Estimated by a model fitted to DFT

1. monoclinic HfO2 (P21/c), Ni on Hf's site next to Te on O's site: surrogate hybrid DFT (HSE06) binding energy of the complex (positive means attraction) for neutral pair from neutral constituents 3.83 eV
2. 4H-silicon carbide, pair made of silicon-site germanium and silicon-site oxygen: ML-hybrid DFT (HSE06) binding energy of the complex (positive means attraction) for (Ge_Si–O_Si)^2- formed from Ge_Si^0 + O_Si^2- 0.26 eV